compound; symmetry; system; theory; remark; result
monoclinic Hf17S18; No. 5; -; ML-r2SCAN; -; shear modulus 81 GPa
Hf11Bi12; P-1; (1-20) surface; ML-r2SCAN; -; surface energy 0.60 J/m2
amorphous La51Te27Al22 oxide; -; -; ML-r2SCAN+rVV10; a learned potential made the glass; density 5.51 g/cm³
VGe2 on top of GaN(10-10); -; -; ML-r2SCAN with HSE06 band edges; this method failed a lab check; electron barrier 0.75 eV
Pm-3m KMgF3(110) on F-43m NbFeSb(110); -; -; ML-r2SCAN+rVV10 with HSE06 band edges; -; valence offset (film less substrate) -6.50 eV
CdZn4S5; I-4; temperature: 300; ML-r2SCAN; -; mean lattice thermal conductivity with one isotope of each element at 300 K by the Boltzmann equation in r2SCAN 14.8 W/(m K)
orthorhombic Li6SbN; No. 67; nickel incorporated on the lithium sublattice; ML-HSE06; further charges may be stable; transition level above valence band (+1/0) 0.51 eV
SrZrO3–Ba0.5Pb0.5Hf0.75Ti0.25O3 heterointerface, coherently strained to (001)-oriented SrZr0.25Sn0.75O3; -; -; an ML model of a dielectric-dependent hybrid+SOC; this method failed a lab check; hole barrier from the first layer into the second -1.03 eV
P63/mmc V2AlC(0001) on P63mc GaN(10-10); -; -; ML-r2SCAN+rVV10; this method failed a lab check; work of separation 3.61 J/m²
LaNi3 on top of GaSb(110); -; -; ML-r2SCAN; -; interface energy -0.80 J/m²
tetragonal MgFePdPt; No. 119; -; ML-r2SCAN, from the Fermi surface; -; mean plasma frequency 5.59 eV
amorphous aluminum silicon yttrium oxide (Al0.49Si0.41Y0.1O1.705); -; -; ML-r2SCAN with HSE06's shift; "a learned potential made the glass; this method failed a lab check"; estimated Tauc gap 6.35 eV
monoclinic BaCu2Sb2; No. 12; -; ML-r2SCAN; -; formation energy -0.52 eV/atom
bilayer YAgTi2Se6; -; -; ML-r2SCAN+rVV10; this method failed a lab check; work of separation 0.323 J/m²
W on top of α-Ga2O3(0001); -; -; ML-r2SCAN with HSE06 band edges; this method failed a lab check; electron barrier 0.51 eV
TiC on BeTe(110); -; -; ML-r2SCAN; -; interface energy 0.72 J/m²
hexagonal Hf5Ti; No. 189; -; ML-r2SCAN; -; estimated band gap 0.00 eV
K(110) on Nb2O5(111) (B-type pentoxide structure); -; -; ML-r2SCAN+rVV10; this method failed a lab check; work of separation 1.09 J/m²
tetragonal Cu2CrS4; No. 111; 300 K; ML-r2SCAN+rVV10; -; isotopically pure lattice thermal conductivity 9.3 W/(m K)
Ni3Ge on top of CdSe(10-10); -; -; ML-r2SCAN; -; interface energy 1.16 J/m²
Ga2InN; P63/mmc; (20-21) surface; ML-r2SCAN; -; surface energy 0.52 J/m2
trigonal Tl2ReF6; No. 164; (10-10) slab; ML-r2SCAN; -; surface energy 0.16 J/m2
amorphous Ge73Nb27 oxide; -; -; ML-r2SCAN+rVV10; a learned potential made the glass; density 3.77 g/cm³
monoclinic BaHgVTe3; No. 11; -; ML-HSE06; -; estimated band gap 0.73 eV
cubic Yb2Ir2O7; No. 227; -; ML-r2SCAN; -; bulk modulus 217 GPa
Ga2TiO5; Cmc21; at 300 K; ML-r2SCAN; -; isotopically pure lattice thermal conductivity 4.2 W/(m K)
C2221 Y3TaO7(100)/P21/m ZrS3(001) stack; -; -; ML-r2SCAN+rVV10 with HSE06 band edges; -; valence offset (film less substrate) 0.68 eV
P63mc AlN(11-20) on F-43m ZnSe(111)A; -; -; ML-r2SCAN+rVV10 with HSE06 band edges; -; valence offset (film less substrate) -1.27 eV
LaPtAl3; I4mm; -; ML-r2SCAN; -; plasma frequency 4.78 eV
monoclinic CaMnZnP2; No. 11; -; ML-r2SCAN; -; hole mass 0.76 m_e
monoclinic InVS2O8; No. 14; -; ML-HSE06; -; estimated band gap 3.04 eV
R-3 ZnSnF6(01-12) on Fm-3m BaSe(100); -; -; ML-r2SCAN+rVV10 with HSE06 band edges; -; valence offset (film less substrate) -5.45 eV